According to ML-DFT (r2SCAN), Sb17K12ClNO2 (P-1) has a bandgap (r2SCAN, SOC not included) of 0.59 eV.

At the ML-DFT (r2SCAN) level, KUNbO6 (Imma) shows a bandgap (r2SCAN, SOC not included) of 2.07 eV.

According to ML-DFT (r2SCAN), KAuZrTe3 (P2_1/m) has a bandgap (r2SCAN, SOC not included) of 0.15 eV.

At the ML-DFT (r2SCAN) level, NaTbP2S6 (P-1) (remark: 4f levels left out) shows a bandgap (r2SCAN, SOC not included) of 2.94 eV.

At the ML-DFT (r2SCAN) level, Tl4P21Cl (Cmcm) shows a bandgap (r2SCAN, SOC not included) of 1.50 eV.

At the ML-DFT (r2SCAN) level, CsYO2 (R3) shows a bandgap (r2SCAN, SOC not included) of 3.76 eV.

According to ML-DFT (r2SCAN), Na5(BF4)F4 (I-4) has a bandgap (r2SCAN, SOC not included) of 6.96 eV.

According to ML-DFT (r2SCAN), KBiTe2 (P2_1/c) has a bandgap (r2SCAN, SOC not included) of 1.28 eV.

At the ML-DFT (r2SCAN) level, magnesium scandium sulfide (Pnma) shows a bandgap (r2SCAN, SOC not included) of 2.05 eV.

At the ML-DFT (r2SCAN) level, Ba10N5I4F (R-3m) shows a bandgap (r2SCAN, SOC not included) of 1.33 eV.

At the ML-DFT (r2SCAN) level, Rb3La2ScS6 (C2/m) shows a bandgap (r2SCAN, SOC not included) of 2.68 eV.

At the ML-DFT (r2SCAN) level, MnGaF5 (P1) shows a bandgap (r2SCAN, SOC not included) of 3.30 eV.

According to ML-DFT (r2SCAN), Cs2KAlF6 (Fm-3m) has a bandgap (r2SCAN, SOC not included) of 7.95 eV.

According to ML-DFT (r2SCAN), C4H2O4Sr (C2) has a bandgap (r2SCAN, SOC not included) of 3.83 eV.

At the ML-DFT (r2SCAN) level, C7H8N6O2S (P-1) shows a bandgap (r2SCAN, SOC not included) of 2.89 eV.

According to ML-DFT (r2SCAN), Li2Lu3Te2Se2I3O12 (Imm2) has a bandgap (r2SCAN, SOC not included) of 2.46 eV.

According to ML-DFT (r2SCAN), SrUSn2S6 (R3) has a bandgap (r2SCAN, SOC not included) of 0.65 eV.

According to ML-DFT (r2SCAN), BaPa2O6 (C2/c) has a bandgap (r2SCAN, SOC not included) of 3.41 eV.

At the ML-DFT (r2SCAN) level, Y16Ga4Sb3AsS36 (Aea2) shows a bandgap (r2SCAN, SOC not included) of 1.84 eV.

According to ML-DFT (r2SCAN), C8H14HgCl2N6O2 (P-1) has a bandgap (r2SCAN, SOC not included) of 3.64 eV.

At the ML-DFT (r2SCAN) level, Ra3WN4 (Pmn2_1) shows a bandgap (r2SCAN, SOC not included) of 1.66 eV.

According to ML-DFT (r2SCAN), C14H13PS (P2_1) has a bandgap (r2SCAN, SOC not included) of 3.20 eV.

According to ML-DFT (r2SCAN), Rb2TePbBr4F6 (P4/mnc) has a bandgap (r2SCAN, SOC not included) of 2.83 eV.

At the ML-DFT (r2SCAN) level, TiSnWO7 (P-1) shows a bandgap (r2SCAN, SOC not included) of 2.60 eV.